Estimates, from a fitted model

Columns: ML-estimated thermal conductivity [W/(cm K)]; ML-estimated enthalpy of formation from the elements [eV atom⁻¹]; ML-estimated coefficient of linear thermal expansion [10⁻⁶/K]; ML-estimated bulk modulus [GPa]
Zr$_{3}$Ge$_{4}$Pt$_{3}$ | 0.0415 -1.0 10.1 170
Rb$_{8}$SiSb$_{4}$ | 0.0052 -0.51 33.5 16
Pb$_{2.03}$Ca$_{0.001}$CO$_{1.969}$ | 0.0188 -0.8 19.0 32
KSiTe3 (R-3) | 0.0080 -0.54 26.7 16
Lu$_{3}$Fe$_{5}$O$_{12}$ | 0.058 -2.6 8.0 160
LiAlSnSe$_{3}$ | 0.0086 -0.9 14.1 30
MgSnAsP | 0.0465 -0.40 4.9 58
CuN$_{2}$O$_{4}$ | 0.0267 -0.32 22.6 19
Cs2RbTbCl6 | 0.0068 -2.5 31.6 17
Rb$_{2}$In$_{3}$NiAgS$_{7}$ | 0.0083 -0.9 15.9 31
C0.28B0.72 | 0.82 -0.12 4.4 230
Cd$_{3}$SeO$_{2}$ | 0.0397 -1.1 5.8 90
HfNi$_{0.9}$Ir$_{0.1}$Sn | 0.055 -0.69 9.7 130
CsRu$_{4}$P$_{12}$ | 0.098 -0.57 8.2 150
ZnSnP$_{1.17}$N$_{0.83}$ | 0.0459 -0.21 7.2 90
MnAs$_{3}$ | 0.0417 -0.18 15.7 66
CrC$_{6}$O$_{5.8}$N$_{0.2}$ | 0.051 -0.78 11.1 25
Sb$_{2}$S$_{5}$ | 0.0170 -0.21 17.6 18
NaCl$_{0.25}$I$_{0.75}$ | 0.0136 -1.6 44.1 18
PbS$_{2}$ | 0.0146 -0.36 15.9 56
Bi$_{4}$O$_{5}$Cl$_{2}$ | 0.0114 -1.3 17.4 44
Pb$_{0.56}$Sn$_{0.44}$S | 0.00498 -0.53 17.3 40
monoclinic H$_{2}$TiS$_{3}$ (C2/c) | 0.0251 -0.79 20.7 19
cubic LaCo$_{2}$ (Fd-3m) | 0.118 -0.11 11.1 100
Zr$_{5}$RuBi$_{3}$ | 0.066 -0.60 10.4 110
CeNiSb | 0.0236 -0.9 14.2 77
MgBe$_{2}$Zn$_{3}$Si$_{3}$P$_{8}$ | 0.076 -0.44 6.0 90
InO$_{3}$Yb | 0.087 -2.9 7.6 170
Cd0.01Zn0.99Te | 0.094 -0.60 8.2 50
Pb$_{0.67}$Sn$_{0.33}$S | 0.0068 -0.50 20.4 45
Na$_{2}$AgP | 0.0154 -0.38 33.7 32
Si0.9In0.1Bi2Te4 | 0.0071 -0.21 17.9 34